Dy₂ErGa₆I₃O₁₂ (#123) by ML-r2SCAN meta-GGA → ε(0) 14.1
Zn4NiO5 (R3m) by ML-PBEsol+U → ε(0) 9.9
YPaS4 (R-3m) by ML-r2SCANh → ε(0) 22.3
CaCoCrTiO₆ (#7) by ML-r2SCAN+U, with HSE06's ε∞ → ε(0) 21.9
CdSeO₄ (#216) by ML-r2SCAN and r2SCAN+rVV10 → ε(0) 4.64
Cs₂Cu₃O₄ (#166) by ML-PBEsol+U → ε(0) 8.8
Sn₄O₃Se (#160) by ML-HSEsol → ε(0) 15.1
Y2Ag3BiS6 (C2/m) by ML-HSE06+D3 → ε(0) 33.9
MgNpBr3 (P21/m) by ML-r2SCAN and r2SCAN+rVV10 → ε(0) 8.0
CaPdTeO₆ (#149) by ML-r2SCAN meta-GGA → ε(0) 9.7
PrBS₃ (#33) by ML-r2SCAN meta-GGA → ε(0) 13.8
HfAl₄V₄Si₃O₂₄ (#8) by ML-r2SCAN meta-GGA → ε(0) 9.1
LaMg₃As₃ (#148) by ML-r2SCAN and r2SCAN+rVV10 → ε(0) 16.6
SrY2Hf2Ti2Bi2O15 (P-1) by ML-r2SCAN meta-GGA → ε(0) 48.9
Mg₃Zn₉Ni₄O₁₆ (#1) by ML-r2SCAN0 → ε(0) 8.9
Na2SeO4 (P21/c) by ML-r2SCAN meta-GGA → ε(0) 6.12
AlCr₂VO₆ (#146) by ML-r2SCAN+U and HSE06 → ε(0) 11.9
BAlSb₂ (#122) by ML-r2SCAN+rVV10 → ε(0) 13.0
Mg₂Al₂Se₅ (#5) by ML-r2SCAN+rVV10 and HSE06 → ε(0) 7.6
Sr₂MnZrS₅ (#36) by ML-r2SCAN and PBEsol+U → ε(0) 25.7
Rb₂Li₃Ni₃F₁₁ (#36) by ML-r2SCAN+U and HSE06 → ε(0) 6.55
Cs₂AsS₃F (#62) by ML-r2SCAN meta-GGA → ε(0) 6.25
Cs2FeOsRh2O8 (P212121) by ML-r2SCAN+U and HSE06 → ε(0) 10.7
CsVCrPO₇ (#13) by ML-r2SCAN+U and HSE06 → ε(0) 8.3
TmAgO₂ (#113) by ML-r2SCAN and r2SCAN+rVV10 → ε(0) 13.5
La₁₀Zn₅Se₈S₁₂ (#82) by ML-r2SCAN meta-GGA → ε(0) 21.8
Ba₂Sr₂Mg₃Zn₃H₂₀ (#12) by ML-r2SCAN meta-GGA → ε(0) 13.0
LiScTe2 (R-3m) by ML-r2SCAN meta-GGA → ε(0) 23.7
Cs₂K₃Rb₃Ge₃H₂Se₁₁ (#5) by ML-r2SCAN and r2SCAN+rVV10 → ε(0) 7.2
Gd₂CoGaO₆ (#148) by ML-r2SCAN meta-GGA → ε(0) 22.6
Pr2W2O9 (P21/c) by ML-r2SCAN meta-GGA → ε(0) 23.8
Ag2Cr3Hf4Si3O24 (R32) by ML-r2SCAN meta-GGA → ε(0) 10.3